ML estimates for possibly hypothetical materials (not calculations).

| formula | symmetry | system | functional | remark | result |
|---|---|---|---|---|---|
| HfC contact on InP(001) | - | - | ML-r2SCAN | - | specific interface energy γi 0.62 J/m² |
| CaMg2As2(0001) on top of TlCl(110) | - | - | ML-r2SCAN+rVV10 with HSE06 band edges | - | valence-band offset (film minus the substrate) 1.96 eV |
| Hf2NiRh | P2_1/m | - | ML-r2SCAN | - | bulk modulus B0 169 GPa |
| amorphous Si0.1B0.25P0.08S0.57 | - | - | ML-r2SCAN | a learned potential made the glass; the modulus is about 15% above a fully relaxed glass's | Young's modulus of elasticity 20.6 GPa |
| LiPrTe2 | Fd-3m | Mg incorporated on the Pr sublattice (MgPr), defect formation energy minimized over growth conditions | ML-r2SCAN+rVV10 with HSE06 band edges | further charges may be stable | ΔHf (EF = E_VBM + Eg/2) 0.47 eV |
| TiB contact on CdSe(0001) | - | - | ML-r2SCAN | - | specific interface energy γi 0.55 J/m² |
| C10H13IO5S | P-1 | - | ML-r2SCAN, quasi-harmonic to first order | - | average linear CTE at 300 K (r2SCAN) 24.1 ppm/°C |
| Tm14Tl6Co | Pmm2 | - | ML-r2SCAN | - | bulk modulus B0 61 GPa |
| BaGe3OsW3F4 | P-1 | - | ML-r2SCAN+rVV10 | - | effective hole mass 1.31 m0 |
| bilayer Nb3TeI7 | - | - | ML-r2SCAN+rVV10 | this method failed a lab check | ideal work of separation 0.259 J/m² |
| Ag2VO2(AsO4) | P-1 | interstitial P atom (P_i), defect formation energy minimized over growth conditions | ML-r2SCAN with HSE06 band edges | further charges may be stable | ΔHf (EF = E_VBM + Eg/2) 3.96 eV |
| CaLa2Ni3Pt6 | R-3m | - | ML-r2SCAN | - | formation enthalpy -0.83 eV per atom |